* monolayer WS2/Ni(111): ML-r²SCAN+rVV10 unrelaxed interfacial cleavage energy 1.23 J m-2
* monolayer BiOBr on NiTe2: ML-r²SCAN+rVV10 unrelaxed interfacial cleavage energy 0.24 J m-2
* monolayer MoS2/In(001): ML-r²SCAN+rVV10 unrelaxed interfacial cleavage energy 0.43 J m-2
* monolayer PdSe2/NiSi2(111): ML-r²SCAN+rVV10 unrelaxed interfacial cleavage energy 1.84 J m-2
* monolayer MoSi2N4/TaN(100): ML-r²SCAN+rVV10 unrelaxed interfacial cleavage energy 0.85 J m-2
* monolayer TiS3/Y(10-10): ML-r²SCAN+rVV10 unrelaxed interfacial cleavage energy 6.31 J m-2
* monolayer BiOCl/Ga(010): ML-r²SCAN+rVV10 unrelaxed interfacial cleavage energy 0.21 J m-2
* monolayer MoTe2/Pt(111): ML-r²SCAN+rVV10 unrelaxed interfacial cleavage energy 1.41 J m-2
* monolayer Sb2Te3/Td-MoTe2: ML-r²SCAN+rVV10 unrelaxed interfacial cleavage energy 0.27 J m-2
* monolayer PtS2 on Cd(10-10): ML-r²SCAN+rVV10 unrelaxed interfacial cleavage energy 0.51 J m-2
* monolayer ZrS3/Cd(10-10): ML-r²SCAN+rVV10 unrelaxed interfacial cleavage energy 0.40 J m-2
* monolayer ZrNCl on Ru(10-10): ML-r²SCAN+rVV10 unrelaxed interfacial cleavage energy 0.59 J m-2
* monolayer α-In2Se3 (octahedral In down)/Fe(110): ML-r²SCAN+rVV10 unrelaxed interfacial cleavage energy 3.93 J m-2
* monolayer BiOCl/PdBi2: ML-r²SCAN+rVV10 unrelaxed interfacial cleavage energy 0.27 J m-2
* monolayer BiOBr on Ta2Se: ML-r²SCAN+rVV10 unrelaxed interfacial cleavage energy 0.27 J m-2
* monolayer MoSi2N4/AuIn2(111): ML-r²SCAN+rVV10 unrelaxed interfacial cleavage energy 0.29 J m-2
* monolayer HfSe2 on Ni(111): ML-r²SCAN+rVV10 unrelaxed interfacial cleavage energy 1.13 J m-2
* monolayer SnSe2/In(001): ML-r²SCAN+rVV10 unrelaxed interfacial cleavage energy 1.26 J m-2
* monolayer WSe2 on ZrSiTe: ML-r²SCAN+rVV10 unrelaxed interfacial cleavage energy 0.28 J m-2
* monolayer PtTe2/Mo(111): ML-r²SCAN+rVV10 unrelaxed interfacial cleavage energy 2.62 J m-2
* monolayer SnSe/RuO2(110): ML-r²SCAN+rVV10 unrelaxed interfacial cleavage energy 1.81 J m-2
* monolayer ZrSe3 on ZrC(100): ML-r²SCAN+rVV10 unrelaxed interfacial cleavage energy 1.00 J m-2
* monolayer MoSe2/Tl(0001): ML-r²SCAN+rVV10 unrelaxed interfacial cleavage energy 0.48 J m-2
* monolayer GaSe/Pt3Sn(111): ML-r²SCAN+rVV10 unrelaxed interfacial cleavage energy 0.61 J m-2
* monolayer BiOI/Mg(0001): ML-r²SCAN+rVV10 unrelaxed interfacial cleavage energy 0.25 J m-2
* monolayer HfSe2 on 1T-TaS2: ML-r²SCAN+rVV10 unrelaxed interfacial cleavage energy 0.27 J m-2
* monolayer α-In2Se3 (octahedral In down)/NiAl(110): ML-r²SCAN+rVV10 unrelaxed interfacial cleavage energy 2.31 J m-2
* monolayer MoSe2/1T-TaSe2: ML-r²SCAN+rVV10 unrelaxed interfacial cleavage energy 0.30 J m-2
* monolayer SnSe/Sn(101): ML-r²SCAN+rVV10 unrelaxed interfacial cleavage energy 0.54 J m-2
* monolayer WSe2/In(001): ML-r²SCAN+rVV10 unrelaxed interfacial cleavage energy 0.37 J m-2
* monolayer GaSe/Cr(110): ML-r²SCAN+rVV10 unrelaxed interfacial cleavage energy 1.37 J m-2
* monolayer MoTe2/VS2: ML-r²SCAN+rVV10 unrelaxed interfacial cleavage energy 0.35 J m-2